Rough figures, taken from calculations and perturbed at random

According to approximate DFT-HSE06, N on O's site next to interstitial H in hexagonal La2O3 [P-3m1] (remark: the host may rearrange around N_O–H_i(+2); the host may rearrange around N_O(+1)) has a binding energy E_b ((N_O-H_i)^•• formed from N_O^• + H_i^•, positive if bound) of 0.44 eV.

According to approximate DFT-HSE06, a complex of Sc incorporated on the Zr sublattice and C incorporated on the O sublattice (Sc_Zr–C_O) in monoclinic O2Zr (remark: C_O(+6) may not be converged) has a binding energy E_b ((C_O-Sc_Zr)^••••• formed from C_O^•••••• + Sc_Zr′, positive if bound) of 2.01 eV.

At the approximate DFT-HSE06 level, Si on Ga's site next to a vacancy of O in InGaZnO4 [P2/m] (an ordered alloy) shows a binding energy E_b (neutral defects, positive if bound) of 0.02 eV.

At the approximate DFT-HSE06 level, B on C's site next to Ga on Si's site in 4H-SiC [P63mc] shows a binding energy E_b ((B_C-Ga_Si)^× formed from B_C^× + Ga_Si^×, positive if bound) of 1.04 eV.

At the approximate DFT-HSE06 level, a complex of As incorporated on the Te sublattice and Ag incorporated on the Cd sublattice (As_Te–Ag_Cd) in CdTe (remark: the host may rearrange around Ag_Cd–As_Te(0)) shows a binding energy E_b (neutral defects, positive if bound) of 0.61 eV.

According to approximate DFT-HSE06, a complex of substitutional Si and substitutional As (Si_C–As_C) in cubic diamond (C) has a binding energy E_b ((As_C-Si_C)^• formed from As_C^• + Si_C^×, positive if bound) of -2.12 eV.

At the approximate DFT-HSE06 level, a complex of a N-site vacancy and Zn incorporated on the Al sublattice (V_N–Zn_Al) in AlN shows a binding energy E_b ((Zn_Al-V_N)′ formed from Zn_Al′ + V_N^×, positive if bound) of 0.91 eV.

According to approximate DFT-HSE06, a complex of an O-site vacancy and Sc incorporated on the Hf sublattice (V_O–Sc_Hf) in polar orthorhombic HfO2 [Pca2_1, no. 29] has a binding energy E_b ((Sc_Hf-V_O)^•• formed from Sc_Hf^× + V_O^••, positive if bound) of 0.34 eV.

At the approximate DFT-HSE06 level, a complex of Fe incorporated on the Ga sublattice and C incorporated on the O sublattice (Fe_Ga–C_O) in β-Ga2O3 shows a binding energy E_b (neutral defects, positive if bound) of -0.01 eV.

At the approximate DFT-HSE06 level, a complex of Zn incorporated on the In sublattice and a P-on-In antisite defect (Zn_In–P_In) in InP shows a binding energy E_b ((P_In-Zn_In)^× formed from P_In^• + Zn_In′, positive if bound) of 0.06 eV.

At the approximate DFT-HSE06 level, a complex of C incorporated on the Si sublattice and Al incorporated on the Si sublattice (C_Si–Al_Si) in low quartz (O2Si) shows a binding energy E_b ((Al_Si-C_Si)′ formed from Al_Si′ + C_Si^×, positive if bound) of 0.79 eV.

According to approximate DFT-HSE06, a complex of Ti incorporated on the Mo sublattice and Cl incorporated on the S sublattice (Ti_Mo–Cl_S) in molybdenite (MoS2) [P6_3/mmc, no. 194] has a binding energy E_b (neutral defects, positive if bound) of 1.33 eV.

According to approximate DFT-HSE06, a complex of Li incorporated on the Be sublattice and F incorporated on the O sublattice (Li_Be–F_O) in wurtzite BeO has a binding energy E_b ((F_O-Li_Be)′′ formed from F_O′ + Li_Be′, positive if bound) of -0.59 eV.

According to approximate DFT-HSE06, a complex of a B-on-N antisite defect and Al incorporated on the B sublattice (B_N–Al_B) in h-BN has a binding energy E_b ((Al_B-B_N)^× formed from Al_B^× + B_N^×, positive if bound) of 1.01 eV.

At the approximate DFT-HSE06 level, Mg on Si's site next to P on Si's site in beta-Si3N4 [P63/m] shows a binding energy E_b (E_F at the VBM, positive if bound) of 0.75 eV.

At the approximate DFT-HSE06 level, a complex of W incorporated on the Hf sublattice and Sr incorporated on the Hf sublattice (W_Hf–Sr_Hf) in HfO4Zr [Pc, no. 7] (chemically ordered alloy) shows a binding energy E_b (neutral defects, positive if bound) of 5.01 eV.

According to approximate DFT-HSE06, a complex of the H interstitial and substitutional N (H_i–N_Ge) in Ge has a binding energy E_b ((N_Ge-H_i)^× formed from N_Ge′ + H_i^•, positive if bound) of 2.35 eV.

According to approximate DFT-HSE06, a complex of an Y-site vacancy and Al incorporated on the Y sublattice (V_Y–Al_Y) in cubic O3Y2 (remark: the host may rearrange around Al_Y–v_Y(0)) has a binding energy E_b (neutral defects, positive if bound) of 0.8 eV.

At the approximate DFT-HSE06 level, a complex of an O-site vacancy and Ga incorporated on the Ge sublattice (V_O–Ga_Ge) in rutile GeO2 shows a binding energy E_b ((Ga_Ge-V_O)′ formed from Ga_Ge′ + V_O^×, positive if bound) of -0.12 eV.

At the approximate DFT-HSE06 level, a complex of Mg incorporated on the Ga sublattice and Mg incorporated on the Ga sublattice (Mg_Ga–Mg_Ga) in GaN shows a binding energy E_b ((Mg_Ga-Mg_Ga)′ formed from Mg_Ga′ + Mg_Ga^×, positive if bound) of 0.36 eV.

At the approximate DFT-HSE06 level, a complex of a N-site vacancy and F incorporated on the O sublattice (V_N–F_O) in sinoite (N2OSi2) (remark: F_O–v_N(0) can rearrange into a lower defect; F_O–v_N can rearrange into a lower defect; v_N can rearrange into a lower defect) shows a binding energy E_b ((F_O-V_N)^× formed from F_O^• + V_N′, positive if bound) of 1.7 eV.

According to approximate DFT-HSE06, a complex of a Zn-site vacancy and Li incorporated on the Zn sublattice (V_Zn–Li_Zn) in SeZn (remark: Li_Zn–v_Zn can rearrange into a lower defect) has a binding energy E_b (neutral defects, positive if bound) of 0.55 eV.

At the approximate DFT-HSE06 level, a complex of a Ti-site vacancy and Nb incorporated on the Ti sublattice (V_Ti–Nb_Ti) in antiferrodistortive O3SrTi (remark: sensitive to the host's soft mode; the perfect host can distort, which the reference lacks; Nb_Ti–v_Ti can rearrange into a lower defect; v_Ti can rearrange into a lower defect) shows a binding energy E_b (E_F at midgap, positive if bound) of 0.1 eV.

According to approximate DFT-HSE06, a complex of Mo incorporated on the W sublattice and Cl incorporated on the Se sublattice (Mo_W–Cl_Se) in 2H-Se2W has a binding energy E_b ((Cl_Se-Mo_W)^× formed from Cl_Se^× + Mo_W^×, positive if bound) of 0.31 eV.

According to approximate DFT-HSE06, La on Hf's site next to interstitial H in HfSiO4 [I41/amd] has a binding energy E_b ((La_Hf-H_i)^• formed from La_Hf^× + H_i^•, positive if bound) of 0.34 eV.

At the approximate DFT-HSE06 level, a complex of the Cl interstitial and substitutional C (Cl_i–C_Si) in Si shows a binding energy E_b (E_F at the VBM, positive if bound) of 0.36 eV.

At the approximate DFT-HSE06 level, Be on Ga's site next to Sn on In's site in CuAu-I ordered InGaAs2 [P-4m2] (an ordered alloy) (remark: Be_Ga–Sn_In(0) can rearrange into a lower defect) shows a binding energy E_b (E_F at the CBM, positive if bound) of 0.35 eV.

According to approximate DFT-HSE06, a complex of In incorporated on the Ga sublattice and In incorporated on the Ga sublattice (In_Ga–In_Ga) in AsGa has a binding energy E_b ((In_Ga-In_Ga)^× formed from In_Ga^× + In_Ga^×, positive if bound) of -0.34 eV.

According to approximate DFT-HSE06, an oxygen divacancy (V_O–V_O) in O4SiZr [I4_1/amd, no. 141] has a binding energy E_b (E_F at the VBM, positive if bound) of 0.87 eV.

At the approximate DFT-HSE06 level, a complex of the H interstitial and S incorporated on the P sublattice (H_i–S_P) in GaP shows a binding energy E_b ((S_P-H_i)^•• formed from S_P^• + H_i^•, positive if bound) of -0.09 eV.

According to approximate DFT-HSE06, a complex of an Al-site vacancy and N incorporated on the O sublattice (V_Al–N_O) in alpha-Al2O3 (remark: N_O–v_Al can rearrange into a lower defect; v_Al can rearrange into a lower defect) has a binding energy E_b (neutral defects, positive if bound) of 3.91 eV.